{"formula": "AsP3N4O4", "sg": "Pmm2", "case": "interstitial As", "xc": "ML-r2SCAN with HSE06 band edges", "remark": "further charges may be stable", "transition level ε(+/0) measured from the VBM [eV]": 2.50}
{"formula": "rock-salt magnesium oxide (100)/trigonal BaMg2Sb2(0001) stack", "xc": "ML-r2SCAN+rVV10 with HSE06 band edges", "valence-band offset (MgO minus BaMg2Sb2) [eV]": -3.27}